Estimates, from a fitted model

ML-estimated elastic constant C11 [GPa]
Be2Br7K3 26.8
Bi6SO12 89
CdPt 228
NbVCrCl3 96
Hf6Al3N11 413
LaSb12Te4 83
TeS2 (tellurium disulfide) 23.1
EuLuO3 265
LiRbCl2 38.7
SrAl 49.5
Al0.93Sc0.07N 345
Ta0.1W0.9 (Im-3m, No. 229) 510
Fe2Au5F21 49.1
SrCo2Sn (Fm-3m) 124
Zr0.64Ta0.36 143
CAg 90
Li7FeAs2P 81
B2Mo5Sn 410
RbAg5GeS5 54
Cu2SiP 174
Tb3In2GaPtAu4 160
PtW2 503
Ca2TeO 86
ZrMnPd 169